Machine-learning estimates, not calculations

Compound, Method, Remark, Ideal work of separation [J/m²]
tetragonal Ba₄As₂O(110) on hexagonal CdSe(101̄0), ML-estimated r2SCAN+rVV10, -, 0.73
P63/mmc Hf2S(10-10) on Fm-3m Al(100), ML-estimated r2SCAN+rVV10, -, 2.03
hexagonal Tc(101̄0) on CrB-type NiB(111), ML-estimated r2SCAN+rVV10, -, 4.39
Fm-3m LaMg3(111) on P-3m1 ZrTe2(0001), ML-estimated r2SCAN+rVV10, -, 1.37
cubic SrMg(100) on hexagonal Tb(101̄0), ML-estimated r2SCAN+rVV10, -, 1.83
Pm-3n V3Sb(110) on Fd-3m ZnRh2O4(110), ML-estimated r2SCAN+rVV10, this method failed a lab check: work of separation, 5.75
hexagonal Sr(101̄1) on monoclinic ZrTe₃(001), ML-estimated r2SCAN+rVV10, -, 1.67
hexagonal Sr(101̄0) on tetragonal AgYTe₂(001), ML-estimated r2SCAN+rVV10, this method failed a lab check: work of separation, 0.8
cubic PbS(100) on tetragonal BaTiO₃(110), ML-estimated r2SCAN+rVV10, -, 0.64
hexagonal AlB₂(0001) on fcc Pb(110), ML-estimated r2SCAN+rVV10, -, 1.06
B2 VTc(100) on fcc Cu(100), ML-estimated r2SCAN+rVV10, -, 3.46
Pd(001) on LaScO3(001) (orthorhombic perovskite structure), ML-estimated r2SCAN+rVV10, this method failed a lab check: a work of adhesion's change between two substrates, 1.6
Ca(111)/La₂SiO₅(1̄01), ML-estimated r2SCAN+rVV10, this method failed a lab check: a work of adhesion's change between two substrates, 1.01
Fm-3m Pt(110) on P6222 NbSi2(10-10), ML-estimated r2SCAN+rVV10, -, 6.18
cubic HoTe(100) on perovskite Ti₃AlC(110), ML-estimated r2SCAN+rVV10, -, 2.26
cubic FeNi₃(100) on InSe(0001) (P6₃/mmc), ML-estimated r2SCAN+rVV10, this method failed a lab check: work of separation, 1.47
fcc Co(110) on orthorhombic HfTe₅(010), ML-estimated r2SCAN+rVV10, -, 1.34
oP₁₀-CrB₄(101) on tetragonal ThOSe(001), ML-estimated r2SCAN+rVV10, this method failed a lab check: work of separation, 1.06
C15 PrMg₂(111) on tetragonal MgSiAs₂(100), ML-estimated r2SCAN+rVV10, this method failed a lab check: work of separation, 2.13
C40 TaGe₂(101̄0) on rhombohedral Ni₃S₂(101̄1), ML-estimated r2SCAN+rVV10, -, 2.24
Al₃Sc(111)/OsB₂(110), ML-estimated r2SCAN+rVV10, "this method has passed no lab check, and failed one on pairs that react", 3.28
antifluorite Ir₂P(111) on orthorhombic Ag₃PSe₄(010), ML-estimated r2SCAN+rVV10, this method failed a lab check: work of separation, 1.59
tetragonal YSi₂(101) on fcc Al(111), ML-estimated r2SCAN+rVV10, -, 1.65
rock-salt ThSe(100) on orthorhombic KAuO₂(011), ML-estimated r2SCAN+rVV10, this method failed a lab check: work of separation, 2.9